According to ML-r²SCAN+rVV10 with HSE06 band edges, the TaS2–1L-MoSe2 interface (remark: this method failed a lab check) has a Schottky barrier to the conduction band of 1.77 eV.
According to ML-r²SCAN with HSE06 band edges, a vacancy on the Zr sublattice in O16 Th7 Zr1 [P1, no. 1] (in the growth environment that most promotes this defect) (remark: further charges may be stable) has a defect formation energy E^f for a mid-gap Fermi level of 1.12 eV.
At the ML-r²SCAN with HSE06's shift level, amorphous 77.5SiO2-17.8GeO2-4.7B2O3 (mol%) (remark: a learned potential made the glass; this method failed a lab check) shows a predicted Tauc gap of 6.36 eV.
At the ML-r²SCAN+rVV10 with HSE06 band edges level, a BeTe (111)B [F-43m]/La2O2S (0001) [P-3m1] stack shows a valence band offset Ev(BeTe) − Ev(La2O2S) of 1.50 eV.
At the ML-r²SCAN with HSE06 band edges level, the TaB/α-Ga2O3 (0001) metal-semiconductor junction (remark: this method failed a lab check) shows a Schottky barrier to the conduction band of 0.22 eV.
At the ML-r²SCAN+rVV10 level, Ca2 Te6 Ti3 [C2/m, no. 12] shows a plasma frequency of 1.27 eV.
According to ML-r2SCAN meta-GGA, KNp5GeS10 [P-1] has a mh of 6.6 m_0.
At the ML-r2SCAN meta-GGA level, a dilute solid solution of manganese in Ga [Fm-3m, no. 225] shows an enthalpy of solution from the pure element of -0.29 eV.
At the ML-r²SCAN with hybrid band edges level, amorphous Dy0.9Zr0.1O1.55 on GaAs (remark: a learned potential made the glass; this method failed a lab check; 4f levels left out) shows a conduction-band offset ΔEc (Dy0.9Zr0.1O1.55 minus GaAs) of 1.75 eV.
According to ML-r²SCAN with HSE06's shift, amorphous Ta57Cu30Nb13 oxide (remark: a learned potential made the glass; this method failed a lab check) has a predicted Tauc gap of 4.22 eV.
According to ML-r2SCAN meta-GGA, the (101) face of Ca1 Mn2 P2 [Pm, no. 6] has a surface energy γ of 0.90 J/m^2.
According to ML-r2SCAN meta-GGA, Ba3SrMn6CrO28 [C2/c] has a bulk modulus B0 of 31.5 GPa.
At the ML-r2SCAN meta-GGA level, Ac2Mn2Zn3Ga3 [C2] shows a bulk modulus B0 of 66 GPa.
According to ML-r2SCAN meta-GGA, a-Al18S82 (remark: a learned potential made the glass) has a DC dielectric constant of 6.03.
According to ML-r2SCAN meta-GGA, Re2 Ta3 [P2/m, no. 10] has an enthalpy of formation of -0.39 eV per atom.
At the ML-r2SCAN meta-GGA level, a dilute solid solution of hafnium in C [P6_3/mmc, no. 194] shows an enthalpy of solution from the pure element of 5.12 eV.
At the ML-r²SCAN+rVV10 level, a neutral vacancy on the Te sublattice in B2 S4 Te1 [I4/m, no. 87] (under tellurium-rich conditions) shows an energy of formation of 0.86 eV.
At the ML-r²SCAN+rVV10 level, La6 Mo1 Sb2 Se3 [C2/m, no. 12] shows a predicted bandgap energy of 0.00 eV.
According to ML-r²SCAN+rVV10 with HSE06 band edges, Si2N2O (110) [Cmc2_1] covered by Ir (111) [Fm-3m] (remark: this method failed a lab check) has a Schottky barrier to the conduction band of 4.34 eV.
At the ML-r²SCAN+U level, Cu2 O7 Sr2 W1 [C2/m, no. 12] shows an average linear thermal expansion coefficient at 300 K of 11.6 ×10⁻⁶ K⁻¹.
At the ML-r²SCAN+rVV10 level, ordered MgSe0.125S0.875 [P6_3mc, no. 186] shows an average linear thermal expansion coefficient at 300 K of 4.9 ×10⁻⁶ K⁻¹.
At the ML-r2SCAN meta-GGA level, Co73P18Si9 metallic glass (remark: a learned potential made the glass) shows a formation energy per atom of -0.16 eV per atom.
At the ML-r2SCAN meta-GGA level, a neutral vacancy on the O sublattice in O3 Si1 Sr1 [C2/c, no. 15] (under oxygen-rich conditions) shows an energy of formation of 5.77 eV.
At the ML-r2SCAN meta-GGA level, amorphous 69.1SiO2-26.2MgO-4.7Sc2O3 (mol%) (remark: a learned potential made the glass) shows a formation energy per atom of -2.98 eV per atom.
According to ML-r2SCAN meta-GGA, the (310) surface of La3AgO5 [I4132] has a valence band maximum below the vacuum level of 3.97 eV.
According to ML-r2SCAN meta-GGA, the YPt3/Ga2AsP (001) metal-semiconductor junction has an interfacial energy of 0.19 J/m^2.
At the ML-r2SCAN meta-GGA level, Al2 Ca1 Mn1 Ni1 Sr1 [P-6, no. 174] shows a modulus of rigidity of 25.6 GPa.
According to ML-RPBE, the (110) face of Mg1 Ti1 [Pm-3m, no. 221] has a RPBE ΔE_ads(*C) of 0.65 eV.
According to ML-r²SCAN+rVV10, the (130) surface of Mg3RhAg [Cmcm] has a surface energy γ of 1.25 J/m^2.
According to ML-HSE06+SOC, In0.1875Al0.25Ga0.5625As/In0.4375Ga0.5625As0.5625P0.4375 on Ge(110) (remark: this method failed a lab check) has a valence band offset Ev(In0.1875Al0.25Ga0.5625As) − Ev(In0.4375Ga0.5625As0.5625P0.4375) of 0.04 eV.
At the ML-r2SCAN meta-GGA level, a film of CaRu on a-HfO2, interfacial oxygen 4.5 nm⁻² (remark: a learned potential made the glass; this method failed a lab check) shows a gate electrode EWF of 3.44 eV.
According to ML-r²SCAN+rVV10 with HSE06 band edges, I-42d CuGaSe2(101) on Fm-3m NaBr(100) has a valence band offset Ev(CuGaSe2) − Ev(NaBr) of 2.07 eV.